About these data: all values are estimated by a machine-learned model of the named method and are neither calculated nor measured. Some random noise has been added.

Note on the (S_Te–As_Te) defect complex in cubic ZnTe (zinc telluride) (F-43m, no. 216): association energy (isolated defects minus complex) for neutral pair from neutral constituents with estimated HSE is about 0.2 eV.
Using estimated HSE, we find that the complex binding energy for neutral pair from neutral constituents (isolated defects minus complex) for zinc on the molybdenum site next to a scandium interstitial defect in 2H-MoS2 is about 3.5 eV.
For a N_i-Mn_In pair in bixbyite In2O3, estimated HSE gives the pairing energy (neutral defects, positive if bound) as 2.15 eV.
For reference, the estimated HSE E_bind for neutral pair from neutral constituents (positive if bound) for Bi incorporated on the Hf sublattice next to Bi incorporated on the O sublattice (Bi(Hf)–Bi(O)) in zircon-type hafnium orthosilicate is 5.7 eV.
Estimated HSE predicts the binding energy (positive if they attract) (between neutral defects) for Br on F's site next to interstitial Mn in CaF2 (Fm-3m) to be 0.06 eV.
Using estimated HSE, we find that the binding energy of the complex for neutral pair from neutral constituents (positive = bound) for the N-Bi pair (N_i–Bi_C) in 3C-SiC (F-43m, #216) is 1.5 eV.
The predicted E_bind (positive = bound) for neutral pair from neutral constituents for O_i-Au_i in C-type scandia, using estimated HSE, is about 1.9 eV.
System: a tin vacancy complexed with selenium on the oxygen site in cassiterite (tin dioxide); functional: estimated HSE; binding energy E$_b$ for neutral pair from neutral constituents (positive if bound): 7.98 eV.
Our estimated HSE estimate of the complex binding energy (neutral pair from neutral constituents, positive means attraction) for a vacancy of O next to a vacancy of O in rutile TiO2 (P42/mnm) is -1.16 eV.
Estimated HSE | chromium replacing aluminum adjacent to chlorine replacing arsenic (Cr_Al–Cl_As) in zinc-blende aluminium arsenide | pairing energy for neutral defects (positive = bound) | about 0.6 eV
The binding energy Eb (> 0 is attractive) for neutral defects that estimated HSE assigns to interstitial Al next to interstitial Nb in Si2N2O (Cmc21) is 1.9 eV.
The binding energy Eb (energy released on pairing) for neutral pair from neutral constituents obtained with estimated HSE for a defect pair of Se substituting for N and S at an interstitial site in hexagonal BN is 3.07 eV.
Evaluating the binding energy (neutral defects, positive means attraction) for In on C's site next to interstitial Na in C (Fd-3m) with estimated HSE gives 4.7 eV.
System: In-site Hf complexed with Zn-site La in InGaZnO4 (P2/m, monoclinic, an ordered alloy); functional: estimated HSE; pair binding energy for neutral defects (positive if bound): -0.26 eV.
As for the Be-N pair (Be_C–N_i) in diamond (carbon), the E_bind (neutral defects, positive means attraction) with estimated HSE comes out at 4.6 eV.
Estimated binding energy Eb (neutral defects, > 0 is attractive) for a Ni atom occupying a B lattice site neighboring a Sb atom occupying a N lattice site in h-BN (P6₃/mmc, #194) (estimated HSE): 3.3 eV.
